| Formula | Space group | Case | Theory | Result |
|---|---|---|---|---|
| monoclinic KNb2F12 | P2_1/c, monoclinic | - | ML-r2SCAN+rVV10 and HSE06 | R (below Eg) 0.037 |
| tetragonal lutetium tantalate | I4_1/a, tetragonal | - | ML-r2SCAN+U | electron effective mass along [001] 9 mₑ |
| orthorhombic RaSrTa2O7 | Immm, orthorhombic | V_Ta× center, Ta-rich | ML-r²SCAN | energy of formation with atoms fixed at their unrelaxed positions 20 eV |
| monoclinic Mg2TaZn10Ga4 | P2_1/c, monoclinic | - | ML-r²SCAN | minimum unscreened ħω_p over polarizations 3.4 eV |